Surrogate-model predictions (not first-principles results).

Task: estimate the ML-r2SCAN result for CuAuSn₆ (space group F4̄3m).
Answer: density 7.65 g/cc

Q: What does ML-r2SCAN give for W₂Fe₇Ag₃ (space group Cmc2₁)?
A: The density is 10.8 g/cc.

Q: What does ML-r²SCAN+rVV10 give for SmTmN₂O₈ (space group Pbca)?
A: The density is 5.71 g/cc.

Q: What does ML-r²SCAN+U give for Ca₁₆NiV₁₅O₄₈ (space group P1̄)?
A: The density is 4.36 g/cc.

Task: estimate the ML-r2SCAN result for LaNi₅Ca₇ (space group Imm2).
Answer: density 3.64 g/cc

Q: What does ML-r2SCAN give for Pd2Cu4InSi3 (space group P-4m2)?
A: The density is 7.80 g/cc.

Task: estimate the ML-r²SCAN+rVV10 result for ordered In₀.₂₅Ga₀.₇₅P (space group I4̄2m).
Answer: density 4.35 g/cc

Task: estimate the ML-r2SCAN result for Sn₂Bi (space group R3̄m).
Answer: density 7.67 g/cc